Machine-learning estimates, not calculations

{"formula": "monoclinic zirconium(IV) oxide", "case": "Be dopant on a Zr site complexed with a Ti dopant on a Zr site (BeZr–TiZr)", "xc": "ML-predicted HSE06", "pairing energy for Be_Zr^2- + Ti_Zr^- ⇌ (Be_Zr–Ti_Zr)^3- (positive = bound) [eV]": -0.17}
{"formula": "wurtzite aluminium nitride", "sg": "No. 186", "case": "Sb dopant on an Al site complexed with Be in an interstitial position (Sb_Al–Be_i)", "xc": "estimated HSE06", "pairing energy for Sb_Al^+ + Be_i^0 ⇌ (Sb_Al–Be_i)^+ (positive = bound) [eV]": 1.33}
{"formula": "cubic gallium monophosphide", "case": "S dopant on a P site complexed with a Se dopant on a P site (SP–SeP)", "xc": "ML-predicted HSE06", "pairing energy for S_P^+ + Se_P^+ ⇌ (S_P–Se_P)^2+ (positive = bound) [eV]": -0.34}
{"formula": "elemental silicon-I", "case": "substitutional Se atom complexed with Na in an interstitial position (Se_Si–Na_i)", "xc": "estimated HSE06", "pairing energy for Se_Si^0 + Na_i^+ ⇌ (Se_Si–Na_i)^+ (positive = bound) [eV]": 0.48}